| Crystal | Space group | System | Method | Remark | Result |
|---|---|---|---|---|---|
| Co3Nb gate electrode on amorphous ZrO2, with 7 interfacial O atoms per nm² | - | - | ML-r2SCAN | a learned potential made the glass | work of separation with slabs frozen at the interface geometry 3.07 J m⁻² |
| Cs2PbGe | Ibca | (011) surface, from the bulk band edges | ML-HSE06 | - | ionization energy 2.13 eV |
| cubic LaRhS4 | F-43m | - | ML-r2SCAN | - | predicted band-gap energy 0.39 eV |
| amorphous AsTeSe (atomic ratio As:Te:Se = 26:27:47) | - | - | ML-r2SCAN | a learned potential made the glass | low-frequency dielectric constant 17.0 |
| CsRuIrGeAs | C2/m | - | ML-rev-vdW-DF2 | - | predicted band-gap energy 0.00 eV |
| Ge3WN6 | P-6m2 | - | ML-r2SCAN | - | Tr(κ_L)/3 of the isotopically pure material at 300 K (BTE, r2SCAN functional) 74 W m⁻¹ K⁻¹ |
| amorphous Si13.7Zr8Ge6.3Ti5.3O66.7 | - | - | ML-r2SCAN+rVV10 | a learned potential made the glass | modulus of elasticity in tension 72 GPa |
| monoclinic Li2HgGeS2O2 | C2/c | substitutional lanthanum on the mercury site (LaHg) | ML-HSE06 | further charges may be stable | (+/0) donor level above the valence band 2.57 eV |